A fitted model's guesses for real and hypothetical materials:

ML-DFT-r2SCAN run on orthorhombic Al2ZrSc (Cmmm, orthorhombic) finished: VLT (10 nm film) = 26 %